{"formula": "Sc2ZnN", "sg": "I4/mmm", "xc": "ML-GGA-PBEsol", "bulk resistivity at room temperature [μΩ-cm]": 42}
{"formula": "Hf₂Si contact on AlGaSb₂ (110)", "xc": "ML-r²SCAN", "interfacial energy [J/m2]": 1.0}
{"formula": "(1 3 0) Cu₅Si₃ surface", "sg": "Cmcm", "xc": "ML-r²SCAN", "electron work function [eV]": 4.7}
{"formula": "Pb(111) on InTaO4(−111) (wolframite structure)", "xc": "ML-r2SCAN+rVV10", "remark": "this method failed a lab check", "work of separation [J/m2]": 0.6}
{"formula": "Ca2GeSe4", "sg": "P21", "xc": "ML-HSE", "estimated bandgap [eV]": 2.5}
{"formula": "N₃H₉WS₄", "sg": "Pnma", "xc": "ML-r2SCAN+rVV10", "ΔE_f [eV/atom]": -0.5}
{"formula": "Cs12(HF)(OH)6(SeH)4Te", "sg": "Pm", "case": "(10-1) surface", "xc": "ML-r2SCAN+rVV10", "specific surface energy [J/m2]": 0.2}
{"formula": "Co₃V₆Ca₃Li₁₂Te₂₁O₈", "sg": "P1̄", "xc": "ML-r²SCAN", "estimated bandgap [eV]": 0.0}
{"formula": "GaAs₀.₆₂₅Sb₀.₃₇₅/In₀.₆₂₅Al₀.₃₇₅As₀.₈₁₂₅Sb₀.₁₈₇₅ interface, strained to InAs (001)", "xc": "ML-HSE06 + spin-orbit coupling", "remark": "this method failed a lab check", "valence band lineup (GaAs₀.₆₂₅Sb₀.₃₇₅ measured from In₀.₆₂₅Al₀.₃₇₅As₀.₈₁₂₅Sb₀.₁₈₇₅) [eV]": 0.4}
{"formula": "RhIr2Pd2", "sg": "C2/m", "xc": "ML-r²SCAN", "elastic shear modulus [GPa]": 128}
{"formula": "Bi₃CuZr₅", "sg": "P6₃/mcm", "xc": "ML-r²SCAN", "bulk resistivity at room temperature [μΩ-cm]": 51}
{"formula": "SrSnO₃/BiScO₃ interface, strained to LaInO₃ (001)", "xc": "an ML model of a dielectric-dependent hybrid + spin-orbit coupling", "remark": "this method failed a lab check", "conduction band lineup (BiScO₃ measured from SrSnO₃) [eV]": 0.7}
{"formula": "CaSr₂Cl₆", "sg": "P3₁12", "xc": "ML-r2SCAN+rVV10", "elastic shear modulus [GPa]": 14}
{"formula": "(101̄0) Mn₆SmGe₆ surface", "sg": "P6/mmm", "xc": "ML-RPBE", "energy of hydrogen adsorption with the revised Perdew–Burke–Ernzerhof (RPBE) functional [eV]": -0.4}
{"formula": "glassy Se-S-Si (25 at.% S and 22 at.% Si, balance Se)", "xc": "ML-r²SCAN", "remark": "a learned potential made the glass", "ε_s": 5.5}
{"formula": "(1 0 0) Mg₂La surface", "sg": "Fd3̄m", "xc": "ML-r²SCAN", "electron work function [eV]": 3.1}